Approximate values from a learned model for real and hypothetical materials.

[ML-r2SCAN+rVV10] Li12B27Pb4S34 [P-1], at 300 K: lattice contribution to thermal conductivity in the isotopically pure limit = 1.13 W/mK